According to ML-r2SCAN, from the Fermi surface, Au5Cu4AlLa2 (R3m) has a mean plasma frequency of 3.87 eV.